Estimates, from a fitted model

For each compound: ML-estimated Vickers hardness [GPa]; ML-estimated Debye temperature [K]
HfI5Sn2 is 0.81 122
Gd2Al (P63/mmc) is 2.27 226
ZnTi2 is 2.37 409
Dy2MnGe2 is 5.4 301
K2SrSnSe5 is 1.47 174
TiMn2Ga is 6.3 421
SmTmTlS3 is 2.10 212
HfCuAs is 4.63 305